Estimates from a network trained on simulations for materials that may not exist (not calculations).

Al2Be2MgAs4 [P-3m1], neutral missing arsenic atom (v_As), As-rich regime | ML-DFT (r2SCAN) | defect formation enthalpy ΔHf: 3.2 eV